| Compound | Space group | Case | Theory | Remark | Result |
|---|---|---|---|---|---|
| Ra2SrTi2IrSe10O9 | I4/mmm | - | ML-hybrid DFT (HSE06) | - | formation energy from the elements -1.67 eV atom⁻¹ |
| ordered AgAlSe0.5Te1.5 | Amm2 | - | ML-HSE06, on the structure from r2SCAN | - | electronic contribution to the relative permittivity at the HSE06 level 6.70 |
| amorphous Te83Ba17 oxide | - | - | ML-r2SCAN with HSE06's shift | a learned potential made the glass; this method failed a lab check | predicted Eg (Tauc) 3.64 eV |
| amorphous Co66Zr15B19 | - | - | ML-DFT (r2SCAN) | a learned potential made the glass; the modulus is about 15% above a fully relaxed glass's | Young's modulus (Y) 160 GPa |
| SrSnO3/K0.5Na0.5Ta0.75Nb0.25O3 on SrTiO3(001) | - | - | an ML model of a dielectric-dependent hybrid + SOC | this method failed a lab check | valence band lineup (SrSnO3 measured from K0.5Na0.5Ta0.75Nb0.25O3) -0.45 eV |
| AlxGa1−xAs (x = 0.0625)/AlxGa1−xAs (x = 0.75) heterostructure, (001) orientation, at the in-plane lattice constant of GaAs0.5P0.5 | - | - | ML-HSE06 + SOC | this method failed a lab check | conduction band lineup (Al0.75Ga0.25As measured from Al0.0625Ga0.9375As) -0.10 eV |
| Be2Cd3TeSe4 | P1 | temperature: 300 | ML-r2SCAN+rVV10 | - | κL (avg., isotopically pure, 300 K, r2SCAN-BTE) 4.4 W m-1 K-1 |
| BaZrxTi1−xO3 (x = 0.75)/CaHfxSn1−xO3 (x = 0.25) heterostructure, (001) orientation, at the in-plane lattice constant of SrTiO3 | - | - | an ML model of a dielectric-dependent hybrid + SOC | this method failed a lab check | valence band lineup (BaZr0.75Ti0.25O3 measured from CaHf0.25Sn0.75O3) 0.53 eV |
| CsTlSe | P3m1 | - | ML-r2SCAN+rVV10 | - | electron effective mass m* 0.48 m_0 |
| ordered Sn0.5Ge0.5F3 | C2/c | temperature: 300 K | ML-DFT (r2SCAN) | - | lattice thermal conductivity without isotope scattering 1.02 W m-1 K-1 |
| Fd-3m LaNi2(100) on P-6m2 ZrTe(10-10) | - | - | ML-r2SCAN+rVV10 | this method failed a lab check | work per unit area to separate the interface into two free surfaces 1.61 J/m2 |
| BaMo3O10 | P21/c | - | ML-r2SCAN+U+rVV10 | - | modulus of elasticity in shear 33.5 GPa |